Machine-learning estimates, not calculations

Compound; Method; Remark; Ideal work of separation [J/m2]
Sn(100)/Mo2C(101) (ζ-Fe2N type); surrogate r2SCAN+rVV10; this method has passed no lab check, and failed one on pairs that react; 2.5
Hf(0001)/YTaO4(010) (M′-fergusonite type); surrogate r2SCAN+rVV10; this method failed a lab check: a work of adhesion's change between two substrates; 1.75
Nb2AlC(0001) deposited on CuAlS2(103); surrogate r2SCAN+rVV10; this method failed a lab check: work of separation; 2.96
WSi2(001) deposited on Bi2MgO6(100); surrogate r2SCAN+rVV10; this method failed a lab check: work of separation; 4.15